Task: estimate the ML-r²SCAN and r²SCAN+rVV10 result for La2 Ni1 S5 Zn1 (space group Pnma, no. 62).
Answer: static dielectric constant 20.3

Task: estimate the ML-r2SCAN result for Al1 B3 O6 (space group P6_3/m, no. 176).
Answer: static dielectric constant 4.47

Q: What does ML-r²SCAN+U and HSE06 give for Ba1 Mn1 O3 (space group P1, no. 1)?
A: The static dielectric constant is 18.9.

Q: What does ML-PBEsol give for Ba1 Ca1 O3 Pt1 (space group C2/c, no. 15)?
A: The static dielectric constant is 18.1.

Q: What does ML-r²SCAN+U give for O6 Tl2 W1 (space group Pbca, no. 61)?
A: The static dielectric constant is 31.8.

Q: What does ML-r2SCAN give for Ge2 K6 Li1 Na1 O8 (space group P2_1, no. 4)?
A: The static dielectric constant is 8.3.

Q: What does ML-r²SCAN and r²SCAN+rVV10 give for Ca2OAt2 (space group Ibam)?
A: The static dielectric constant is 10.3.

Q: What does ML-r²SCAN+U, with PBEsol+U's ε∞ give for Ni3Mo4O15 (space group P-1)?
A: The static dielectric constant is 11.7.